# A fitted model's guesses for known or invented materials

With ML-r2SCAN, we obtain for Ag₄NbTa₃O₁₆ (Cm) a mean phonon frequency of 354 cm^-1.
Calculations on CrCa₂AsO₆ (P2₁/m) with ML-r²SCAN+U yield a mean phonon frequency of 371 cm^-1.
With ML-r2SCAN, we obtain for SnY₂Se (R3̄m) a mean phonon frequency of 129 cm^-1.
With ML-r²SCAN+rVV10, we obtain for Cd₃BeS₄ (P2₁) a mean phonon frequency of 224 cm^-1.
Calculations on GaBiSrO₄ (P2₁/m) with ML-r2SCAN yield a mean phonon frequency of 295 cm^-1.
Calculations on Ca3IrO6 (Ama2) with ML-r2SCAN yield a mean phonon frequency of 334 cm^-1.
With ML-r²SCAN+rVV10, we obtain for C₁₇H₁₉N (P1̄) a mean phonon frequency of 1122 cm^-1.
Calculations on KPb2InBr6 (R3) with ML-r²SCAN+rVV10 yield a mean phonon frequency of 77 cm^-1.
With ML-r2SCAN, we obtain for Al₄Zr₃Si₄ (Immm) a mean phonon frequency of 247 cm^-1.
With ML-r2SCAN, we obtain for NaFeSe2 (I-42d) a mean phonon frequency of 151 cm^-1.
Calculations on SrBa₂C₆O₆N₆ (R3̄) with ML-r2SCAN yield a mean phonon frequency of 631 cm^-1.
Calculations on W₆Ir₃Co₂Mg₄O₂₄ (P2₁3) with ML-r2SCAN yield a mean phonon frequency of 379 cm^-1.
Calculations on MnSi₂ (P4₃32) with ML-r2SCAN yield a mean phonon frequency of 295 cm^-1.
Calculations on Ga₄Ca₃Sr₃P₈ (P4̄3n) with ML-r²SCAN+rVV10 yield a mean phonon frequency of 194 cm^-1.
Calculations on BeLi₂H₄ (P2₁/c) with ML-r2SCAN yield a mean phonon frequency of 773 cm^-1.
With ML-r2SCAN, we obtain for CuCsF₄ (I4/mcm) a mean phonon frequency of 251 cm^-1.
With ML-r²SCAN+rVV10, we obtain for Bi₂HgK₂Rb₂ (R3̄m) a mean phonon frequency of 71.1 cm^-1.
Calculations on Sn₂Na₃ClF₆ (R3̄c) with ML-r2SCAN yield a mean phonon frequency of 206 cm^-1.
Calculations on ScAc2AlO6 (C2/c) with ML-r2SCAN yield a mean phonon frequency of 333 cm^-1.
Calculations on Li₄Te₄ (C2/c) with ML-r²SCAN+rVV10 yield a mean phonon frequency of 158 cm^-1.
With ML-r2SCAN, we obtain for Se₂Si₂AsP₃ (C2) a mean phonon frequency of 251 cm^-1.
With ML-r²SCAN+U+rVV10, we obtain for IrVO₅ (P4/n) a mean phonon frequency of 409 cm^-1.
With ML-r2SCAN, we obtain for In2B9As3O24 (P-1) a mean phonon frequency of 594 cm^-1.
Calculations on Tl2Te3O7 (P-1) with ML-r2SCAN yield a mean phonon frequency of 280 cm^-1.